Estimated by a model fitted to DFT

## KF (100) on monoclinic HfZrO<sub>4</sub> (001) [ferroelectric hafnia (100)]
estimated r2SCAN+rVV10 results
separation work: 0.88 J/m^2

## FeNi (001) on LiGa (110)
estimated r2SCAN+rVV10 results
separation work: 2.81 J/m^2

## Pt<sub>2</sub>Si (112) on ZrRu (111)
estimated r2SCAN+rVV10 results
separation work: 4.01 J/m^2

## cubic CdS (100) on Rh<sub>2</sub>S<sub>3</sub> (100)
estimated r2SCAN+rVV10 results
separation work: 1.12 J/m^2

## ZrIr<sub>3</sub> (100) on HoTe (100)
estimated r2SCAN+rVV10 results
separation work: 2.99 J/m^2

## SrSn (001) on Hf<sub>3</sub>Al<sub>3</sub>C<sub>5</sub> (0001)
estimated r2SCAN+rVV10 results
separation work: 1.76 J/m^2

## Pd<sub>13</sub>Te<sub>3</sub> (100) on ThSe (100)
estimated r2SCAN+rVV10 results
separation work: 2.8 J/m^2

## Cmce Ga(001) on I4/mmm Y2BiO2(001)
estimated r2SCAN+rVV10 results
separation work: 2.35 J/m^2

## P6/mmm MgB2(10-11) on Fm-3m KCl(100)
estimated r2SCAN+rVV10 results
remark: this method failed a lab check: work of separation
separation work: 0.42 J/m^2

## Pnnm OsP2(101) on C2/m Ga2O3(100)
estimated r2SCAN+rVV10 results
separation work: 0.72 J/m^2

## Sr (0001) on CuAl<sub>2</sub> (101)
estimated r2SCAN+rVV10 results
separation work: 1.75 J/m^2

## TmIn<sub>3</sub> (110) on Ca<sub>3</sub>WO<sub>6</sub> (010)
estimated r2SCAN+rVV10 results
remark: this method failed a lab check: work of separation
separation work: 1.49 J/m^2